Output of a DFT surrogate for real and hypothetical materials (not first-principles results)

- amorphous Si72Zr28 oxynitride with 68% N: ML-r2SCAN+rVV10 (remark: a learned potential made the glass) mass per unit volume 3.72 g/cc
- LaGaO3–PbHfO3 heterointerface (substrate: PbHfO3(001)): an ML model of a dielectric-dependent hybrid with spin–orbit coupling (remark: this method failed a lab check) conduction band offset E_c(PbHfO3) − E_c(LaGaO3) -0.84 eV
- In0.97Sr0.03Ox glass: ML-r2SCAN+rVV10 (remark: a learned potential made the glass) mass per unit volume 6.82 g/cc
- Mg19 N10 S2 Si1 (P63/mmc, No. 194), (10-12) slab, from the bulk band edges: ML-HSE06 ionisation energy 3.95 eV